Estimated by a model fitted to DFT

| Compound | Space group | System | Method | Result |
|---|---|---|---|---|
| aluminium nitride | - | Fe-Fe pair (Fe_Al–Fe_Al) | ML-estimated HSE06 | pair binding energy ((Fe_Al-Fe_Al)^0 from Fe_Al^0 + Fe_Al^0, energy released on pairing) 0.2 eV |
| monoclinic ZrO2 | P21/c | Mg on Zr's site next to interstitial O | ML-predicted HSE06 | pair binding energy (Fermi energy at the conduction band edge, energy released on pairing) -0.42 eV |
| bixbyite In2O3 | Ia-3 | interstitial Be next to interstitial C | ML-predicted HSE06 | pair binding energy ((Be_i-C_i)^+4 from Be_i^+2 + C_i^+2, energy released on pairing) -1 eV |
| elemental silicon | - | C-Mg pair (C_i–Mg_Si) | ML-HSE06 | pair binding energy ((Mg_Si-C_i)^-1 from Mg_Si^-1 + C_i^0, energy released on pairing) 1.64 eV |
| indium monophosphide | - | Zn-Hf pair (Zn_In–Hf_In) | ML-estimated HSE06 | pair binding energy ((Hf_In-Zn_In)^0 from Hf_In^+1 + Zn_In^-1, energy released on pairing) 0.3 eV |
| monoclinic hafnium(IV) oxide | - | La-F pair (La_Hf–F_O) | estimated HSE06 | pair binding energy ((F_O-La_Hf)^+1 from F_O^+1 + La_Hf^0, energy released on pairing) 0.33 eV |
| zircon (ZrSiO4) | - | N-Cu pair (N_O–Cu_Zr) | ML-HSE06 | pair binding energy ((Cu_Zr-N_O)^-2 from Cu_Zr^-2 + N_O^0, energy released on pairing) 0.87 eV |
| gallium monoarsenide | - | N-Li pair (N_As–Li_Ga) | estimated HSE06 | pair binding energy ((Li_Ga-N_As)^-1 from Li_Ga^-1 + N_As^0, energy released on pairing) 0.69 eV |
| 4H-carborundum | - | F-Ag pair (F_C–Ag_C) | estimated HSE06 | pair binding energy ((Ag_C-F_C)^-2 from Ag_C^-3 + F_C^+1, energy released on pairing) 2.84 eV |
| cubic Y2O3 | Ia-3 | Cl on O's site next to a vacancy of O | ML-HSE06 | pair binding energy (Fermi energy at mid-gap, energy released on pairing) 0 eV |
| Cu2O | Pn-3m | Ag on Cu's site next to P on O's site | estimated HSE06 | pair binding energy (Fermi energy at the valence band edge, energy released on pairing) 0.33 eV |
| wurtzite ZnO | P63mc | Be on Zn's site next to F on O's site | ML-predicted HSE06 | pair binding energy ((Be_Zn-F_O)^+1 from Be_Zn^0 + F_O^+1, energy released on pairing) 0.21 eV |
| hexagonal germanium(IV) oxide | - | Na-B pair (Na_i–B_Ge) | surrogate HSE06 | pair binding energy (neutral defects, energy released on pairing) 5.04 eV |
| tetragonal strontium titanium trioxide | I4/mcm, tetragonal | Cl-Sc pair (Cl_i–Sc_Ti) | ML-estimated HSE06 | pair binding energy (Fermi energy at mid-gap, energy released on pairing) 0.09 eV |
| anatase titanium(IV) oxide | I41/amd, tetragonal | Cu-C pair (Cu_i–C_O) | ML-predicted HSE06 | pair binding energy ((C_O-Cu_i)^+2 from C_O^+1 + Cu_i^+1, energy released on pairing) 0.54 eV |
| wurtzite GaN | P63mc | Si on Ga's site next to Ti on Ga's site | surrogate HSE06 | pair binding energy (Fermi energy at mid-gap, energy released on pairing) -0.43 eV |
| alpha-quartz silicon(IV) oxide | P3221, trigonal | Cu-Sr pair (Cu_i–Sr_Si) | ML-predicted HSE06 | pair binding energy (Fermi energy at mid-gap, energy released on pairing) 2.97 eV |
| magnesium monoxide | - | K-F pair (K_i–F_O) | ML-HSE06 | pair binding energy ((F_O-K_i)^+2 from F_O^+1 + K_i^+1, energy released on pairing) -0.42 eV |
| BN | F-43m | Mg on B's site next to interstitial Cl | ML-HSE06 | pair binding energy ((Mg_B-Cl_i)^0 from Mg_B^-1 + Cl_i^+1, energy released on pairing) 1.69 eV |
| cubic Sc2O3 | Ia-3 | K on Sc's site next to Mo on Sc's site | estimated HSE06 | pair binding energy ((K_Sc-Mo_Sc)^+3 from K_Sc^0 + Mo_Sc^+3, energy released on pairing) 0.27 eV |
| sapphire (aluminum(III) oxide) | - | H-Be pair (H_i–Be_Al) | ML-estimated HSE06 | pair binding energy ((Be_Al-H_i)^0 from Be_Al^-1 + H_i^+1, energy released on pairing) 1.23 eV |
| germanium | - | vanadium interstitial neighboring As at a substitutional site | ML-estimated HSE06 | pair binding energy ((As_Ge-vanadium_i)^0 from As_Ge^+1 + vanadium_i^0 + e⁻, energy released on pairing) 0.44 eV |
| beta-trisilicon tetranitride | P63/m, hexagonal | O-Na pair (O_i–Na_i) | ML-HSE06 | pair binding energy (Fermi energy at the valence band edge, energy released on pairing) 0.48 eV |
| gallium(III) antimonide | - | Cl-Al pair (Cl_Sb–Al_Ga) | ML-predicted HSE06 | pair binding energy (Fermi energy at the conduction band edge, energy released on pairing) 0.43 eV |